Compound	Symmetry	System	Functional	Result
orthorhombic Rb₃NbS₄	#62	sulfur vacancy diffusion, ion charge: -2, path: the easiest	ML-r²SCAN+rVV10 on a learned potential's paths	migration barrier 0.74 eV
rhombohedral ScMg₃Zn₈	#160	-	ML-r²SCAN	modulus of elasticity in shear 47.3 GPa